At the ML-r2SCAN+rVV10 level, bilayer Nb₂CuSe₄ (remark: this method failed a lab check) shows a work of adhesion of 0.402 J m-2.
At the ML-r2SCAN+rVV10 level, bilayer MoO2Cl2 (remark: this method failed a lab check) shows a work of adhesion of 0.199 J m-2.
At the ML-r2SCAN+rVV10 level, bilayer CrAs2S7 (remark: this method failed a lab check) shows a work of adhesion of 0.240 J m-2.
At the ML-r2SCAN+rVV10 level, bilayer NiSeO3 (remark: this method failed a lab check) shows a work of adhesion of 0.344 J m-2.
At the ML-r2SCAN+rVV10 level, bilayer CrOBr (remark: this method failed a lab check) shows a work of adhesion of 0.251 J m-2.
According to ML-r2SCAN+rVV10, bilayer MgCu3I2(OH)6 (remark: this method failed a lab check) has a work of adhesion of 0.618 J m-2.
At the ML-r2SCAN+rVV10 level, bilayer VCl₂ (remark: this method failed a lab check) shows a work of adhesion of 0.203 J m-2.
At the ML-r2SCAN+rVV10 level, bilayer TaSe₂ (remark: this method failed a lab check) shows a work of adhesion of 0.359 J m-2.
According to ML-r2SCAN+rVV10, bilayer CdBi₂S₄ (remark: this method failed a lab check) has a work of adhesion of 0.409 J m-2.
According to ML-r2SCAN+rVV10, bilayer GeSe₂S₄ (remark: this method failed a lab check) has a work of adhesion of 0.249 J m-2.
At the ML-r2SCAN+rVV10 level, bilayer GeTe (remark: this method failed a lab check) shows a work of adhesion of 0.343 J m-2.
At the ML-r2SCAN+rVV10 level, bilayer Zr₂AsTe₂ (remark: this method failed a lab check) shows a work of adhesion of 0.359 J m-2.
According to ML-r2SCAN+rVV10, bilayer TaITe₄ (remark: this method failed a lab check) has a work of adhesion of 0.297 J m-2.
According to ML-r2SCAN+rVV10, bilayer RhBr₃ (remark: this method failed a lab check) has a work of adhesion of 0.227 J m-2.
At the ML-r2SCAN+rVV10 level, bilayer In₂Se₅ (remark: this method failed a lab check) shows a work of adhesion of 0.317 J m-2.
According to ML-r2SCAN+rVV10, bilayer SiSb₂Te₄ (remark: this method failed a lab check) has a work of adhesion of 0.329 J m-2.
According to ML-r2SCAN+rVV10, bilayer PdAsS (remark: this method failed a lab check) has a work of adhesion of 0.458 J m-2.
At the ML-r2SCAN+rVV10 level, bilayer PtTeSe (remark: this method failed a lab check) shows a work of adhesion of 0.387 J m-2.
According to ML-r2SCAN+rVV10, bilayer Cd2Ga2Se5 (remark: this method failed a lab check) has a work of adhesion of 0.274 J m-2.
At the ML-r2SCAN+rVV10 level, bilayer FeCl₂ (remark: this method failed a lab check) shows a work of adhesion of 0.207 J m-2.
According to ML-r2SCAN+rVV10, bilayer Zn2Al2S5 (remark: this method failed a lab check) has a work of adhesion of 0.412 J m-2.
According to ML-r2SCAN+rVV10, bilayer GeBi2Se4 (remark: this method failed a lab check) has a work of adhesion of 0.302 J m-2.
At the ML-r2SCAN+rVV10 level, bilayer TaV2Se2 (remark: this method failed a lab check) shows a work of adhesion of 0.408 J m-2.
According to ML-r2SCAN+rVV10, bilayer TaTe₄Cl (remark: this method failed a lab check) has a work of adhesion of 0.308 J m-2.